Estimates for ideal, clean interfaces

[estimated r²SCAN+rVV10] Ag2GeO3 (001) on a ZnP2 (001) substrate: work of separation = 1.3 J/m²
[estimated r²SCAN+rVV10] Sb2Te (0001) on a Nb3Au (111) substrate: work of separation = 2.5 J/m²